To the reader: each result here is what a machine-learned model estimates the named functional would give, not a calculation or measurement. Some random noise has been added.

The ML-HSE06 value of the pair binding energy (neutral defects, > 0 is attractive) for a pair made of carbon incorporated on the hafnium sublattice and bismuth incorporated on the oxygen sublattice in zircon-type HfSiO4 is 5.80 eV.
Note that the ML-HSE06 binding energy of the complex (positive if bound) for neutral pair from neutral constituents for the Te-W pair (Te_P–W_i) in zincblende GaP is about 0.2 eV.
The ML-HSE06 functional places the pairing energy (isolated defects minus complex) for neutral pair from neutral constituents for Pd_i–Zr_i in rhombohedral perovskite lanthanum aluminium oxide at about 1.7 eV.
The binding energy (positive if they attract) (between neutral defects) for interstitial Cu next to interstitial Fe in Cu2O (Pn-3m), according to ML-HSE06, is 1.3 eV.
Using ML-HSE06, we find that the binding energy of the complex (neutral pair from neutral constituents, positive means attraction) for cerium-site tungsten next to cerium-site lithium in ceria (CeO2) (Fm-3m) is 0.7 eV.
In this work, the pair binding energy for the nearest-neighbour pair of the carbon-on-Se substitution and an extra gold atom on the monolayer in 1L molybdenum diselenide (remark: all defects neutral) at the ML-HSE06 level is 1.8 eV.
Using ML-HSE06, we find that the binding energy (positive if bound) for neutral pair from neutral constituents for P substituting for O adjacent to N substituting for O in α-OSn is 0.2 eV.
As for a Nb_Al-S_O pair in alpha-Al2O3, the binding energy of the complex for neutral pair from neutral constituents (positive means attraction) with ML-HSE06 comes out at about 0.07 eV.
The binding energy (positive if they attract) (between neutral defects) obtained with ML-HSE06 for a cobalt interstitial defect next to a sodium interstitial defect in zincblende indium phosphide is about 1.06 eV.
